Estimated by a model fitted to DFT

monoclinic HfO2, pair made of a substitutional P impurity at the Hf site and a substitutional N impurity at the O site (P_Hf–N_O) by ML-estimated HSE06 => binding energy Eb for (N_O-P_Hf)^••••• formed from N_O^•••• + P_Hf^• (energy cost of separating the pair) 1.05 eV